{"formula": "tantalum tin lead oxide Ta4Sn4PbO15", "sg": "C2/m, monoclinic", "xc": "ML-r2SCAN+rVV10", "bulk modulus [GPa]": 85}
{"formula": "Sr5Si2N6", "sg": "C2/c", "xc": "ML-r2SCAN meta-GGA", "shear modulus [GPa]": 39.7}
{"formula": "a-Ge–Si–Sb–Te–Se (41 at.% Ge, 13 at.% Si, 10 at.% Sb, 12 at.% Te and 24 at.% Se)", "xc": "ML-r2SCAN+D3", "remark": "a learned potential made the glass", "formation energy [eV/atom]": -0.01}
{"formula": "NaGeTe3", "sg": "Cc, monoclinic", "xc": "ML-HSE06 hybrid DFT", "predicted band gap [eV]": 1.40}